Surrogate-model predictions for possibly hypothetical materials:

Y6Si2Hg24Ge3Mo5 (Amm2, orthorhombic); ML-r²SCAN; solar absorptance of an opaque sample: 40.9 %
TiSc3InSe8 (R3m, rhombohedral); ML-r²SCAN; vibrational free energy F_vib at T = 298 K: -28 meV per atom
LaPtNiAs2 (P4/nmm); ML-r²SCAN; width of the energy range where the principal components of Re ε differ in sign: 0.000 eV
Au2MnTa (P4/mmm, tetragonal); ML-r²SCAN; reflectance at 450 nm: 48.8 %
K2RbTlAs2 (Ibam); ML-r2SCAN+rVV10; cohesive energy: 2.32 eV per atom
Ba2Mn2Br (R-3m); ML-r²SCAN; saturation magnetisation μ_0M_s: 0.003 T
Ta2La2SrN6 (I4/mmm, tetragonal); ML-r2SCAN + SOC; conduction-band spin-splitting coefficient α: 0.0000 eV Å
AlGaRh2Y4 (R-3m, rhombohedral); ML-r²SCAN; TD: 273 K